Estimated by a model fitted to DFT

Compound & Space group & Case & Theory & Result \\
\hline
4H-SiC & P63mc & one B atom in place of a host C atom and the Pd_C substitutional defect on neighbouring sites & estimated HSE06 & binding energy (Fermi level at mid-gap) 0.63 eV \\
monoclinic HfO2 & - & yttrium in place of one hafnium atom paired with an extra, interstitial manganese atom & ML-estimated HSE06 & pair binding energy (Y_Hf(-1) + Mn_i(+2) → Y_Hf–Mn_i(+1)) 0.7 eV \\